Predictions of a model fitted to DFT for possibly hypothetical materials (not first-principles results).

When Ca2TaTlO5 (P-3c1) is calculated with ML-r2SCANh, the high-frequency dielectric constant is 4.11. We ran ML-r2SCAN meta-GGA on Ba2PdHfO6 (P21/c) and found that its high-frequency dielectric constant is 6.03. When PbCdO3 (Pnma) is calculated with ML-r2SCANh, the high-frequency dielectric constant is 6.13. When MgGa2TiO6 (P-3m1) is calculated with ML-r2SCAN meta-GGA, the high-frequency dielectric constant is 4.28. When K3MgCrWBr12 (P-1) is calculated with ML-r2SCAN+U+rVV10 and HSE06, the high-frequency dielectric constant is 3.57. We ran ML-r2SCAN+U and HSE06 on SrNi2F6 (P-31m) and found that its high-frequency dielectric constant is 2.16. When Bi4NiO7 (P-3m1) is calculated with ML-HSE06 hybrid DFT, the high-frequency dielectric constant is 6.12. When BaGdFe2O5 (Pmma) is calculated with ML-HSE06 hybrid DFT, the high-frequency dielectric constant is 4.93. When Ni2CoSbO6 (P1) is calculated with ML-HSE06 hybrid DFT, the high-frequency dielectric constant is 5.23. We ran ML-r2SCAN meta-GGA on PtAlNbO6 (P-421m) and found that its high-frequency dielectric constant is 6.27. We ran ML-HSE06 hybrid DFT on Sb2AlAs3O12 (P63/m) and found that its high-frequency dielectric constant is 3.28. When LiFeP2O7 (P21/m) is calculated with ML-HSE06 hybrid DFT, the high-frequency dielectric constant is 3.00.